Estimates for ideal, clean interfaces

Formula & Functional & Remark & Work of separation [J/m²] \\
\hline
rhombohedral Ga2O3 (01-12) with a cubic ZrN (100) overlayer & ML-estimated r²SCAN+rVV10 & this method failed a lab check: work of separation & 1.83 \\
rhombohedral As (0001) with a hexagonal LaGa2 (0001) overlayer & ML-estimated r²SCAN+rVV10 & - & 1.92 \\